Estimated by a model fitted to DFT

* 4H-SiC, Al on Si's site next to Mg on C's site: estimated HSE06 neutral-state association energy 1.91 eV